Values estimated by a neural network for real and hypothetical materials (not first-principles results)

According to ML-DFT-r2SCAN, the (211) GeTa₂O₇ surface in P4̄2₁m (from the bulk band edges) has an ionization potential of 8.11 eV.
According to ML-r2SCAN, quasi-harmonic to first order, Cu₄ZnPb in F4̄3m has a r²SCAN orientation-averaged coefficient of linear thermal expansion at 300 K of 21.8 ×10⁻⁶ K⁻¹.
At the ML-HSE06+SOC level, GaSb/Al0.875Ga0.125N on AlN(0001) (remark: this method failed a lab check) shows a valence band step from the second layer to the first layer of 2.54 eV.
At the ML-HSE06+SOC level, the interface of SiSn (6.25% Sn) with SiGe (40.625% Ge) grown on Si₀.₅Ge₀.₅(001) (remark: this method failed a lab check) shows a valence band step from the second layer to the first layer of -0.13 eV.
According to ML-DFT-r2SCAN, Ca₂Cu₃CoGe₄ in P4̄m2 has a compression modulus of 87 GPa.
According to ML-HSE06+SOC, the interface of SiGe (31.25% Ge) with SiGe (96.875% Ge) grown on Ge₀.₉Sn₀.₁(110) (remark: this method failed a lab check) has a valence band step from the second layer to the first layer of -0.36 eV.
According to ML-DFT-r2SCAN, Mo deposited on CdZnTe₂(001) has an areal energy density of the interface of 1.53 J/m2.
At the ML-r2SCAN with HSE06 band edges level, CaAu5 on Si(111), with segregated N (remark: this method failed a lab check) shows a Schottky barrier Φn of 0.59 eV.
According to ML-r2SCAN+rVV10, ZrN(100)/1L-InSe has an unrelaxed work of separation W_sep of 1.70 J/m2.
According to ML-DFT-r2SCAN, YAs deposited on CdTe(110) has an areal energy density of the interface of 0.12 J/m2.
At the ML-DFT-r2SCAN level, La₃CoPt in P2₁/c shows an E_form of -0.48 eV per atom.
According to ML-r2SCAN+rVV10 with HSE06 band edges, HfN(100)/1L-SnO (remark: this method failed a lab check) has a Schottky barrier Φn of 1.26 eV.
At the ML-DFT-r2SCAN level, MgS₂O₃·2H₂O in P2₁/c shows a high-frequency dielectric constant of 2.62.
According to ML-DFT-r2SCAN, Si₃WN₆ in P3m1 has an E_form of -0.93 eV per atom.
According to ML-DFT-HSE06, Ba8H20Cl2CoN4O4 in P-1 has a predicted bandgap of 3.70 eV.
According to ML-r2SCAN+rVV10, orthorhombic Ca₃SiO(001)/orthorhombic AlGaN₂(100) [wurtzite (11-20)] (remark: this method failed a lab check) has a work of separation of 1.51 J/m2.
At the ML-r2SCAN+rVV10 level, amorphous In42Al26Sn19Zr13 oxide (remark: a learned potential made the glass) shows a modulus of elasticity of 123 GPa.
At the ML model of a dielectric-dependent hybrid+SOC level, the interface of β-Ga₂O₃ with β-Al₀.₂₅In₀.₅Ga₁.₂₅O₃ grown on β-Al₀.₇₅Ga₁.₂₅O₃(2̄01) (remark: this method failed a lab check) shows a valence band step from the second layer to the first layer of -0.43 eV.
At the ML model of a dielectric-dependent hybrid+SOC level, the interface of β-(In₀.₁₂₅Ga₀.₈₇₅)₂O₃ with β-(Al₀.₃₇₅Ga₀.₆₂₅)₂O₃ grown on β-AlGaO₃(010) (remark: this method failed a lab check) shows a valence band step from the second layer to the first layer of 0.00 eV.
According to ML-r2SCAN with HSE06 band edges, Sb replacing Ge in Ge₅Si₁₁ in Cm (remark: further charges may be stable) has an acceptor ionization energy (-/0) of 1.28 eV.
At the ML-RPBE level, the (100) W₃Mo₁₃ surface in Amm2 shows a RPBE-calculated nitrogen adsorption energy ΔE_N* of -1.61 eV.
At the ML-r2SCAN+rVV10 level, I4/mmm In(101) on I4/mcm V5Si3(110) (remark: this method failed a lab check) shows a work of separation of 2.56 J/m2.
At the ML model of the study of a defect (r2SCAN, against HSE06's band edges) level, an O vacancy in Ba₂GaTaO₆ in I4/m (remark: further charges may be stable) shows a defect formation energy E_f (EF at midgap, most favorable chemical potentials) of 0.78 eV.
According to ML-DFT-r2SCAN, Ge3TeSe2 in Cmc21 has a r2SCAN high-frequency relative permittivity of 15.7.